# Predictions of a model fitted to DFT for known or invented materials

Q: What does ML-r2SCAN meta-GGA give for SrLaBAsRu2 [Cm]?
A: The resistivity at 300 K is 58 μΩ cm.

Q: What does ML-DFT (PBEsol) give for Ru7Si [I4/mmm]?
A: The resistivity at 300 K is 28 μΩ cm.

Q: What does ML-r2SCAN meta-GGA give for Co2Cu5Si6Ni11 [C2/m]?
A: The resistivity at 300 K is 19 μΩ cm.

Task: estimate the ML-r2SCAN meta-GGA result for Er5Be6Cu4B10 [Pm].
Answer: resistivity at 300 K 30 μΩ cm

Task: estimate the ML-DFT (PBEsol) result for Mg2Fe3Co2Pt [Cmmm].
Answer: resistivity at 300 K 8 μΩ cm

Task: estimate the ML-r2SCAN meta-GGA result for OCu3 [P63/mmc].
Answer: resistivity at 300 K 26 μΩ cm

Task: estimate the ML-PBEsol with spin–orbit coupling result for Ta5Si3 [I4/mcm].
Answer: resistivity at 300 K 46 μΩ cm

Q: What does ML-r2SCAN meta-GGA give for Ba2Ir5Pt5 [P6/mmm]?
A: The resistivity at 300 K is 39 μΩ cm.

Task: estimate the ML-DFT (PBEsol) result for NbW2C3 [P-6m2].
Answer: resistivity at 300 K 16 μΩ cm

Q: What does ML-r2SCAN meta-GGA give for La4Rh8P9 [Cmcm]?
A: The resistivity at 300 K is 135 μΩ cm.

Task: estimate the ML-r2SCAN meta-GGA result for Sc5ZrCu4 [P4mm].
Answer: resistivity at 300 K 46 μΩ cm

Q: What does ML-PBEsol with spin–orbit coupling give for TiW [Fd-3m]?
A: The resistivity at 300 K is 26 μΩ cm.

Q: What does ML-r2SCAN meta-GGA give for Cs2Np3Te6 [C2/m]?
A: The resistivity at 300 K is 161 μΩ cm.

Task: estimate the ML-r2SCAN meta-GGA result for Hf3Zr4Cu9Ni [P-43n].
Answer: resistivity at 300 K 86 μΩ cm

Q: What does ML-DFT (PBEsol) give for LaYNiPt [Amm2]?
A: The resistivity at 300 K is 27 μΩ cm.

Task: estimate the ML-r2SCAN meta-GGA result for CrTi3N4 [P-6m2].
Answer: resistivity at 300 K 50 μΩ cm